These calculated values have been blurred a little, so none is exact

Formula & Symmetry & System & Functional & Remark & Result \\
\hline
baddeleyite (ZrO2) & - & Sr on Zr's site next to a vacancy of O & approximate HSE06 & - & location of ε(0/-1) above the valence band edge 4.09 eV \\
CaF2 & Fm-3m & one Na atom in place of a host Ca atom paired with the V_Ca defect at nearest-neighbour distance & approximate HSE06 & the host may rearrange around Na_Ca–v_Ca(-1) & ε(-1/-2) referenced to the valence band edge 2.63 eV \\
wurtzite GaN & - & one O atom in place of a host N atom in the first coordination shell of a single F atom replacing N & approximate HSE06 & - & ε(+3/+1) above the valence band maximum 2.19 eV \\
4H-SiC & - & nearest-neighbour configuration of the Cl-on-C substitution and interstitial F & approximate HSE06 & at or just beyond a band edge in HSE06 & ε(-1/-2) above the valence band maximum 3.43 eV \\
bixbyite In2O3 & Ia-3 & complex of a Mg_In substitution and a Si_In substitution & approximate HSE06 & - & thermodynamic charge transition level (+1/0) from the valence band 0.79 eV \\
h-BN & - & Mg_B-V_B pair & approximate HSE06 & Mg_B–v_B(-2) may not be converged; Mg_B–v_B(-3) may not be converged; Mg_B–v_B can rearrange into a lower defect & transition level above valence band (-2/-3) 4.66 eV \\
rhombohedral LaAlO3 & - & substitutional Mg on the Al sublattice & approximate HSE06 & - & ε(+2/+1) above the valence band maximum -0.41 eV \\
wurtzite AlN & P63mc & substitutional Li on the Al sublattice beside a Ga atom occupying an Al site & approximate HSE06 & - & 0/-1 ionization level above the VBM 1.38 eV \\
rutile GeO2 & P42/mnm & Si-on-Ge substitution as a nearest neighbour of Ga on the Ge sublattice & approximate HSE06 & - & position of the +1/0 level above the VBM 0.22 eV \\
bulk 2H-MoS2 & - & W_Mo-V_Mo pair & approximate HSE06 & - & energy of the 0/-1 transition above the valence band top -0.09 eV \\
monoclinic HfO2 & - & complex of a Zr_Hf substitution and a missing O atom & approximate HSE06 & - & transition level above valence band (0/-1) 5.35 eV \\
bixbyite Y2O3 & - & nitrogen substituting for oxygen beside calcium at an yttrium site & approximate HSE06 & - & thermodynamic +2/+1 level above the valence band 2.1 eV \\